Machine-learning estimates for materials that may not exist (not calculations):

We ran ML-DD-RSH-CAM on I on Te's site in Ba2GaAlTe5 in Cmc21 (remark: further charges may be stable) and found that its charge-state transition level (+/0) referenced to the VBM is 1.49 eV. When Ba6RhN2I3 in Ibca is calculated with ML-r2SCAN, over all directions, the effective mass of electrons is 1.22 m0.